Rough figures, taken from calculations and perturbed at random

Calculations on a single Mg atom replacing Si directly beside one C atom in place of a host N atom in beta-Si3N4 with approximate HSE06 (remark: C_N–Mg_Si can rearrange into a lower defect) yield a stabilization energy of the pair in C_N(-1) + Mg_Si(-2) → C_N–Mg_Si(-3) of -2.3 eV.
With approximate HSE06, we obtain for B at a C site next to a Mg_Si substitution in 4H-SiC in P63mc (remark: B_C–Mg_Si can rearrange into a lower defect) an energy released by the reaction B_C(-1) + Mg_Si(-2) → B_C–Mg_Si(-3) of -1.71 eV.
Calculations on the Al_Hf-Sr_Hf complex in ferroelectric orthorhombic HfO2 with approximate HSE06 yield a binding energy evaluated at mid-gap of 0.06 eV.
With approximate HSE06, we obtain for one Hf atom in place of a host Al atom and substitutional Ga on the Al site on neighbouring sites in wurtzite AlN in P63mc a binding energy when E_F lies at the conduction band's bottom of 0.47 eV.
With approximate HSE06, we obtain for a complex of fluorine replacing an oxygen atom and a hydrogen interstitial in bixbyite Sc2O3 a charge-conserving binding energy for F_O(+1) + H_i(-1) → F_O–H_i(0) of 0.2 eV.
With approximate HSE06, we obtain for the first-neighbour pair formed by the O_i defect and the O interstitial in InGaZnO4 in P2/m (an ordered alloy) a pair binding energy at total charge 0 of -0.51 eV.
Calculations on Be at an Al site next to Si at an Al site in zinc-blende AlAs with approximate HSE06 yield a binding energy of the complex formed via Be_Al(-1) + Si_Al(+1) → Be_Al–Si_Al(0) of 0.58 eV.
Calculations on the C_O-N_O pair in HfZrO4 in Pc (an ordered alloy) with approximate HSE06 (remark: C_O–N_O(+5) may not be converged; the host may rearrange around C_O(+6); C_O(+6) may not be converged; a level of C_O–N_O may be missing) yield a binding energy (positive if they attract) (C_O(+6) + N_O(-1) → C_O–N_O(+5)) of 2.59 eV.
Calculations on an interstitial F atom as a nearest neighbour of the F interstitial in silicon with approximate HSE06 yield a binding energy for E_F pinned at the conduction band's bottom of 0.58 eV.
With approximate HSE06, we obtain for interstitial fluorine beside a vacant gallium site in wurtzite GaN in P63mc (remark: v_Ga–F_i(0) can rearrange into a lower defect; v_Ga–F_i can rearrange into a lower defect; F_i can rearrange into a lower defect) a pair binding energy (v_Ga(+1) + F_i(-1) → v_Ga–F_i(0)) of 2.58 eV.
With approximate HSE06, we obtain for C on the As site paired with Si in place of one Ga atom in zinc-blende GaAs in F-43m a binding energy, neutral complex from neutral partners of 1.74 eV.
Calculations on nitrogen at an oxygen site next to a missing aluminum atom in α-Al2O3 with approximate HSE06 (remark: N_O–v_Al can rearrange into a lower defect; v_Al can rearrange into a lower defect) yield a binding energy of the complex formed via N_O(0) + v_Al(0) → N_O–v_Al(0) of 3.65 eV.
Calculations on a complex of the P_Ge substitutional defect and a single P atom replacing Ge at nearest-neighbour separation in zinc-blende SiGe (an ordered alloy) with approximate HSE06 (remark: P_Ge–P_Ge(0) can rearrange into a lower defect; P_Ge–P_Ge can rearrange into a lower defect) yield a binding energy with pair and constituents neutral of -0.39 eV.
Calculations on the nearest-neighbour configuration of the N-on-O substitution and Ti at a site normally held by Zr in monoclinic ZrO2 with approximate HSE06 (remark: N_O–Ti_Zr(+5) may not be converged) yield a stabilization energy of the pair in N_O(+5) + Ti_Zr(0) → N_O–Ti_Zr(+5) of 0.81 eV.
Calculations on P on Ge's site next to a vacancy of Ge in quartz-type GeO2 with approximate HSE06 (remark: P_Ge–v_Ge(-3) may not be converged; P_Ge–v_Ge can rearrange into a lower defect; v_Ge(-4) may not be converged; v_Ge can rearrange into a lower defect) yield a binding energy (positive if they attract) (P_Ge(+1) + v_Ge(-4) → P_Ge–v_Ge(-3)) of 3.11 eV.
Calculations on Zn on the In sublattice paired with substitutional Mo on the In site at nearest-neighbour distance in cubic In2O3 with approximate HSE06 yield a E_B (neutral) of 2.45 eV.